Properties predicted by machine learning for real and hypothetical materials (not simulated directly).

Formula	Space group	Functional	Atomisation energy per atom [eV atom⁻¹]
YTi$_{2}$In$_{2}$Ga$_{2}$Ag$_{4}$	R-3m	ML-r2SCAN meta-GGA	3.5
TiNb$_{15}$In$_{7}$Co$_{7}$	Pmma	ML-r2SCAN meta-GGA	5.2
YIr$_{3}$Zn$_{2}$	P6/mmm	ML-r2SCAN meta-GGA	5.2
C$_{2}$H$_{6}$Te$_{2}$	C2/c	ML-r²SCAN+rVV10	3.5
Nd$_{7}$Nb$_{4}$Cr$_{14}$B$_{15}$	Fddd	ML-r2SCAN meta-GGA	5.2
Ga$_{2}$S$_{3}$	Imm2	ML-r2SCAN meta-GGA	3.7
C6H2O2As2Br2	P-1	ML-r²SCAN+rVV10	4.8
Ce$_{2}$NiS$_{4}$	P2$_{1}$/m	ML-r2SCAN meta-GGA	5.3
LiC4	I41/amd	ML-r²SCAN+rVV10	6.4
In5Mg	C2/m	ML-r2SCAN meta-GGA	2.3
Hf$_{4}$Pd$_{4}$GaGe$_{2}$Sb	I-42m	ML-r2SCAN meta-GGA	5.3
Tl$_{2}$Se$_{5}$	C2/c	ML-r2SCAN meta-GGA	2.6
Th$_{3}$Nb$_{6}$B$_{12}$Te	Cmcm	ML-r2SCAN meta-GGA	6.9
C$_{12}$H$_{14}$Br$_{2}$NiP$_{2}$	P2$_{1}$/c	ML-r²SCAN+rVV10	4.6
SnMoO$_{5}$	P4/n	ML-r²SCAN+rVV10	5.3
Ba$_{2}$Mg$_{7}$	R-3m	ML-r2SCAN meta-GGA	1.8